Calculated results with some random noise added

At the approximate HSE06 level, a nearest-neighbor pair of Si on the Hf site and Mg replacing a Hf atom in monoclinic HfO2 (remark: the host may rearrange around Mg_Hf–Si_Hf(0)) shows an energy gain upon Mg_Hf(0) + Si_Hf(0) → Mg_Hf–Si_Hf(0) of 1.65 eV.
At the approximate HSE06 level, iron substituting for gallium paired with sulfur replacing an oxygen atom in β-Ga2O3 (remark: Fe_Ga–S_O(+4) may not be converged) shows a charge transition level (+4/+2) below the conduction band minimum of 3.1 eV.
At the approximate HSE06 level, a vacancy left by a missing Ge atom and In occupying one Ge site side by side in germanium shows a binding energy (positive if they attract) (In_Ge(-1) + v_Ge(0) + h⁺ → In_Ge–v_Ge(0)) of 2.22 eV.
At the approximate HSE06 level, the Mg_In-Zn_In pair in bixbyite In2O3 shows a binding energy (Fermi level at mid-gap) of 0.44 eV.
At the approximate HSE06 level, the B_Si-V_Si complex in 4H-SiC (remark: B_Si–v_Si can rearrange into a lower defect; v_Si can rearrange into a lower defect) shows a binding energy (positive if they attract) (B_Si(-1) + v_Si(-1) → B_Si–v_Si(-2)) of -0.6 eV.
According to approximate HSE06, a single Ta atom replacing Hf adjacent to Y on the Hf sublattice in HfZrO4 (Pc) (an ordered alloy) has a binding energy (positive if they attract) (Ta_Hf(+1) + Y_Hf(-1) → Ta_Hf–Y_Hf(0)) of 0.04 eV.
At the approximate HSE06 level, a vacant Zn site and one Li atom in place of a host Zn atom on neighbouring sites in wurtzite ZnO (remark: Li_Zn–v_Zn(+1) can rearrange into a lower defect; a level of Li_Zn(0) may be missing; Li_Zn probably holds its hole too weakly here) shows an association energy for Li_Zn(0) + v_Zn(+1) → Li_Zn–v_Zn(+1) of 0.74 eV.
At the approximate HSE06 level, a nearest-neighbor pair of substitutional Sr on the Zr sublattice and N replacing an O atom in monoclinic ZrO2 (P21/c) shows a binding energy (positive if they attract) (N_O(+1) + Sr_Zr(-2) → N_O–Sr_Zr(-1)) of 0.74 eV.
At the approximate HSE06 level, C on O's site next to Ga on Si's site in α-quartz SiO2 (remark: C_O–Ga_Si(-3) may not be converged; C_O–Ga_Si can rearrange into a lower defect) shows an energy of the -2/-3 transition above the valence band top of 6.94 eV.
According to approximate HSE06, C on Al's site next to N on O's site in α-Al2O3 (remark: C_Al–N_O(-4) has rearranged away from the named sites; C_Al–N_O(-4) may not be converged; the host may rearrange around C_Al–N_O(-4); the host may rearrange around C_Al(-3)) has a binding energy (positive if they attract) (C_Al(-3) + N_O(-1) → C_Al–N_O(-4)) of -0.43 eV.
According to approximate HSE06, carbon substituting for nitrogen in β-Si3N4 has a location of ε(0/-1) above the valence band edge of 1.41 eV.
According to approximate HSE06, the 1NN complex of F on the N sublattice with a single As atom replacing N in α-GaN has a binding energy with the Fermi level at the conduction band's bottom of 1.02 eV.
According to approximate HSE06, the Si_Y-H_i complex in cubic Y2O3 (Ia-3) (remark: Si_Y–H_i(-2) has rearranged away from the named sites) has an energy of the 0/-2 transition above the valence band top of 5.05 eV.
According to approximate HSE06, C occupying one N site adjacent to S at a site normally held by N in 2H-AlN has a binding energy for C_N(0) + S_N(+1) → C_N–S_N(+1) of 0.07 eV.
At the approximate r2SCAN level, Fe_i carrying total charge +3 in La2O3 (P-3m1) (hexagonal, unpaired electrons: 5) (remark: The lowest form's or the saddle's largest moves, in the smaller cell and then in HSE06, add up to over 0.8 Å, so HSE06's value is less sure) shows a migration barrier (within the (0 0 1) plane) of 0.92 eV.
According to approximate HSE06, a nearest-neighbor pair of N replacing a B atom and Mg replacing a B atom in bulk hexagonal BN has an energy released by the reaction Mg_B(-1) + N_B(+1) → Mg_B–N_B(0) of 2.47 eV.